Estimates from a network trained on simulations for real and hypothetical materials (not first-principles results):

[ML-r2SCAN] NiSb2Sm [#129]: absorptive part of the interband relative permittivity at 0.75 eV = 52
[ML-r2SCAN] Ag9PdPt2 [#42]: absorptive part of the interband relative permittivity at 0.75 eV = 24.1
[ML-r2SCAN] Pt2P3 [R-3c]: absorptive part of the interband relative permittivity at 0.75 eV = 15.7
[ML-r2SCAN] Bi3CuLa2 [#25]: absorptive part of the interband relative permittivity at 0.75 eV = 28.3
[ML-r2SCAN] C2GaInV4 [#187]: absorptive part of the interband relative permittivity at 0.75 eV = 35.6
[ML-r2SCAN] Au9B2Mg4RuSc6 [#123]: absorptive part of the interband relative permittivity at 0.75 eV = 52
[ML-r2SCAN] MgRh2Ti [#123]: absorptive part of the interband relative permittivity at 0.75 eV = 54
[ML-r2SCAN+rVV10] As10BiLa2Sb2Th6 [#115]: absorptive part of the interband relative permittivity at 0.75 eV = 11.6
[ML-r2SCAN] BaSr2Al4 [Immm]: absorptive part of the interband relative permittivity at 0.75 eV = 20.1
[ML-r2SCAN] As2IrSc4Se [#10]: absorptive part of the interband relative permittivity at 0.75 eV = 15.4
[ML-r2SCAN] RbSc9Au3N4 [P21/m]: absorptive part of the interband relative permittivity at 0.75 eV = 31.9
[ML-r2SCAN] SrY6Sn6 [P6/mmm]: absorptive part of the interband relative permittivity at 0.75 eV = 27.8
[ML-r2SCAN] Co6P2Rh [#189]: absorptive part of the interband relative permittivity at 0.75 eV = 59
[ML-r2SCAN] NiScZnZr [#216]: absorptive part of the interband relative permittivity at 0.75 eV = 43.4
[ML-r2SCAN] BaCo3Zn2 [P6/mmm]: absorptive part of the interband relative permittivity at 0.75 eV = 31.8
[ML-r2SCAN] SiYb7 [#187]: absorptive part of the interband relative permittivity at 0.75 eV = 41.3